compound  space group  case  method  remark  result
AlAs–In0.8125Ga0.1875As0.75P0.25 heterointerface (substrate: GaAs(001))  -  -  ML-HSE06 + spin-orbit coupling  this method failed a lab check  electron barrier from the first layer into the second -0.6 eV
TlAl15Sn8O32  P1  -  ML-r2SCAN  -  predicted band gap 2.4 eV
NaTi2W2N5  R-3m  neutral N vacancy, N-rich  ML-r2SCAN  -  formation energy 1.9 eV
Ag10CaY  Pmmm, No. 47  -  ML-r2SCAN  -  shear modulus 26 GPa